Estimated by a model fitted to DFT

We ran ML-predicted HSE06 on interstitial F in the first coordination shell of a single Li interstitial in monoclinic HfO2 and found that its Fermi-level-dependent binding energy at the host's own trapped hole's level is 0.03 eV. When substitutional Y on the Ga sublattice beside a Fe atom occupying a Ga site in wurtzite GaN [P63mc] is calculated with ML-HSE06, the binding energy of the pair in charge state +1 is 0.13 eV.